Estimates, from a fitted model

For each compound: ML-estimated forbidden gap [eV]; ML-estimated Debye temperature [K]; ML-estimated room-temperature thermal conductivity [W/(cm K)]; ML-estimated indentation hardness [GPa]
SnCuLa4Sr2O11 | 2.3, 400, 0.0161, 7.5
FeO0.8F0.2 | 2.3, 440, 0.0473, 4.70
Nb2PS8O2 | 1.9, 230, 0.0214, 2.28
Ag3.2Mg6Sn3.8S16 | 2.1, 280, 0.0127, 2.46
Cd4As2K3 | 0.46, 190, 0.0109, 1.42
Sb2Se2.2S0.8 | 1.2, 180, 0.0086, 0.77
Nd2In4Te2O15 | 3.5, 420, 0.0291, 8.0
NaZn0.4Sn1.6O4 | 3.5, 440, 0.0407, 6.1